Estimated by a model fitted to DFT

matlockite-type BaHCl (001) on top of hexagonal Na3P (0001) | ML-predicted r2SCAN+rVV10 | ideal work of separation: 0.24 J m-2
γ-Mg2GeO4 (110) on top of orthorhombic Ag2SiO3 (001) | ML-predicted r2SCAN+rVV10 | ideal work of separation: 1.33 J m-2
P21/c MoO2(010) on Ibam SiS2(100) | ML-predicted r2SCAN+rVV10 (remark: this method failed a lab check: work of separation) | ideal work of separation: 0.28 J m-2
chalcopyrite CuBS2 (101) on top of cubic K2SnCl6 (100) | ML-predicted r2SCAN+rVV10 | ideal work of separation: 0.35 J m-2
Pmmn Ag3Sn(100) on P4/mbm Mo3B2(100) | ML-predicted r2SCAN+rVV10 | ideal work of separation: 2.75 J m-2
Pnma Ni2Si(001) on Fd-3m Bi2Ru2O7(110) | ML-predicted r2SCAN+rVV10 | ideal work of separation: 3.26 J m-2
body-centered cubic V (110) on top of monoclinic Ta2O5 (100) | ML-predicted r2SCAN+rVV10 (remark: this method failed a lab check: work of separation) | ideal work of separation: 2.75 J m-2
hexagonal InN (10-10) on top of orthorhombic LaYO3 (110) | ML-predicted r2SCAN+rVV10 | ideal work of separation: 1.32 J m-2
antifluorite Rh2P (111) on top of orthorhombic Y3Ge5 (010) | ML-predicted r2SCAN+rVV10 | ideal work of separation: 2.32 J m-2
cubic LaPd3 (100) on top of tetragonal ZnGa2Te4 (100) | ML-predicted r2SCAN+rVV10 (remark: this method failed a lab check: work of separation) | ideal work of separation: 1.89 J m-2
tetragonal CuAl2 (110) on top of cubic ZnTe (110) | ML-predicted r2SCAN+rVV10 (remark: this method failed a lab check: work of separation) | ideal work of separation: 0.81 J m-2
P6/mmm AlB2(0001) on P63mc BeO(10-10) | ML-predicted r2SCAN+rVV10 (remark: this method failed a lab check: work of separation) | ideal work of separation: 0.84 J m-2
tetragonal Pt2Si (100) on top of bct In (001) | ML-predicted r2SCAN+rVV10 | ideal work of separation: 2.27 J m-2
MAX-phase Ti2GaN (0001) on top of orthorhombic GeSe (100) | ML-predicted r2SCAN+rVV10 (remark: this method failed a lab check: work of separation) | ideal work of separation: 2.84 J m-2
hexagonal Nb5N6 (0001) on top of hexagonal Zr3Al3C5 (0001) | ML-predicted r2SCAN+rVV10 | ideal work of separation: 2.43 J m-2
bct In (001) on top of orthorhombic KAs (001) | ML-predicted r2SCAN+rVV10 (remark: this method failed a lab check: work of separation) | ideal work of separation: 0.47 J m-2